Neural-network predictions for real and hypothetical materials.

[ML-RPBE] Nd2Ni5B4(1 1 1) surface (space group #12): H adsorption energy (RPBE) = -0.7 eV
[ML-r2SCAN] Sc2HfN3(01-12) surface (space group #164): adsorption energy E_ads of H at the r2SCAN level = -0.3 eV
[ML-BEEF-vdW, on RPBE's structures] La3SbSi4(0 1 3) surface (space group #38): energy of adsorption E_ad of hydrogen at the BEEF-vdW level = -0.2 eV
[an ML model of the study of adsorption in HSE06+D4 (starting from r²SCAN's structures)] ScTh6S8(11-20) surface (space group #148): energy of adsorption of oxygen from D4-corrected HSE06 = -2.8 eV
[ML-RPBE] Nb9CrCo3W3(2 1 3) surface (space group #82): H adsorption energy (RPBE) = -0.9 eV
[an ML model of the study of adsorption in HSE06+D4 (starting from r²SCAN's structures)] NdCa5Fe(0 0 1) surface (space group #63): ΔE_ads(OH) at the HSE06-D4 level = -2.4 eV
[ML-r2SCAN] Ni5GaAs(1 0 0) surface (space group #123): adsorption energy E_ads of F at the r2SCAN level = -1.0 eV
[an ML model of the study of adsorption in HSE06 (starting from r²SCAN's structures)] Al4Zr3O12(0001) surface (space group #148): H2O adsorption energy (HSE06) = -0.9 eV
[ML-r2SCAN] TiTcSi(11-21) surface (space group #189): adsorption energy E_ads of H at the r2SCAN level = -1.3 eV
[an ML model of the study of adsorption in HSE06+D4 (starting from r²SCAN's structures)] CoTeO4(0 1 0) surface (space group #65): energy of adsorption of oxygen from D4-corrected HSE06 = 3.6 eV
[ML-RPBE] Ni8GeSe5(1 1 0) surface (space group #121): N adsorption energy (RPBE) = 1.3 eV
[an ML model of the study of adsorption in HSE06+D4 (starting from r²SCAN's structures)] Ir2CuGa(01-18) surface (space group #160): energy of adsorption of hydrogen from D4-corrected HSE06 = -0.9 eV
[an ML model of the study of adsorption in HSE06 (starting from r²SCAN's structures)] Ga4GeAs3 (space group I-42m), (001) surface: ΔE_H* (HSE06) = -0.5 eV
[ML-RPBE] Sc5Sn3Se(21-30) surface (space group #193): H adsorption energy (RPBE) = -0.8 eV
[an ML model of the study of adsorption in HSE06 (starting from r²SCAN's structures)] Ni6SnTe2(0 0 1) surface (space group #107): CO adsorption energy (HSE06) = -0.8 eV
[ML-RPBE] MgSiAs2 (magnesium silicon arsenide) (space group #122), (1 1 0)-oriented surface: energy of adsorption of OH (GGA-RPBE) = -0.5 eV
[ML-RPBE] Sr3DyCo8Si6Ge2(1 0 1) surface (space group #139): N adsorption energy (RPBE) = -0.6 eV
[ML-RPBE] Ag2Al2GeO6(2 1 1) surface (space group #12): N adsorption energy (RPBE) = 2.8 eV
[ML-RPBE] YScMg14 (space group F-43m), (100) surface: H adsorption energy (RPBE) = -0.4 eV
[ML-RPBE] SrAuScSe3 (space group Cmcm), (010) surface: S adsorption energy (RPBE) = 0.2 eV
[an ML model of the study of adsorption in HSE06 (starting from r²SCAN's structures)] chalcopyrite lithium aluminum telluride(1 1 0) surface: CO adsorption energy (HSE06) = -0.4 eV
[ML-RPBE] AuNbMg(0 0 1) surface (space group #129): H adsorption energy (RPBE) = 0.1 eV
[ML-RPBE] Pr2Sc2SnSiO(1 0 0) surface (space group #12): N adsorption energy (RPBE) = -0.9 eV
[an ML model of the study of adsorption in HSE06 (starting from r²SCAN+rVV10's structures)] La3NiPt3(1 0 0) surface (space group #44): ΔE_H* (HSE06) = -0.7 eV